Machine-learning estimates, not calculations

ML-DFT-HSE06 run on monoclinic hafnium dioxide (P2₁/c, monoclinic), Mn-on-Hf substitution adjacent to H in an interstitial position (Mn_Hf–Hᵢ) finished: binding energy E_b (neutral defects, positive means attraction) = 4.25 eV
ML-predicted DFT-HSE06 run on wurtzite beryllia, migration of the B interstitial, charge state +1 finished: migration barrier = 1.17 eV
ML-DFT-HSE06 run on A-lanthanum(III) oxide, Al-on-La substitution adjacent to a P-on-O substitution (AlLa–PO) (remark: shallow levels aren't counted) finished: (5+/3+) thermodynamic transition level above the valence band edge = 2.29 eV
ML-predicted DFT-HSE06 run on cubic Y2O3 (Ia-3), Ca on Y's site next to W on Y's site (remark: shallow levels aren't counted) finished: (2+/+) thermodynamic transition level above the valence band edge = 2.56 eV
ML-estimated DFT-HSE06 run on bixbyite In2O3 (Ia-3), F on O's site next to Fe on In's site finished: binding energy E_b ((F_O–Fe_In)• from F_O• + Fe_In×, positive means attraction) = 0.06 eV
surrogate DFT-HSE06 run on β-silicon nitride (P6₃/m, hexagonal), C-on-N substitution adjacent to a Sr-on-Si substitution (CN–SrSi) finished: binding energy E_b ((C_N–Sr_Si)′ from C_N× + Sr_Si′, positive means attraction) = 1.35 eV
ML-predicted DFT-HSE06 run on monoclinic ordered Hf₀.₅Zr₀.₅O₂ (Pc, monoclinic), Lu-on-Hf substitution adjacent to a Sr-on-Hf substitution (LuHf–SrHf), ordered mixed crystal finished: binding energy E_b (Fermi energy at mid-gap, positive means attraction) = -0.33 eV
estimated DFT-r2SCAN run on 4H-silicon carbide, migration of the vanadium interstitial, charge state +3 finished: migration barrier = 2.92 eV